CaZrO3 [C2/m] by ML-r²SCAN -> predicted VBM–CBM gap 4.39 eV
CdAt2 [P42/mnm], (110) surface, from the bulk band edges by ML-r2SCAN+rVV10 -> ionization potential 5.99 eV
Ta(110)/LaGaO3(010) (orthorhombic perovskite type) by ML-r2SCAN+rVV10 with HSE06 band edges -> n-type barrier height 1.90 eV
LaPt2Zn2 [I4/mmm], neutral Zn vacancy, Zn-rich by ML-r²SCAN -> formation enthalpy 1.31 eV
In2GeSe [P-4m2] by ML-G0W0 with spin-orbit coupling -> predicted VBM–CBM gap 0.24 eV
a-SiYAlOx (Si:Y:Al = 41:40:19) by an ML model of a learned potential -> density 3.65 g/cm^3
V3Te5 [P-1] by ML-r²SCAN -> plasma frequency 1.19 eV
AlAs2O2N3 [P-42m] by ML-HSE -> predicted VBM–CBM gap 3.25 eV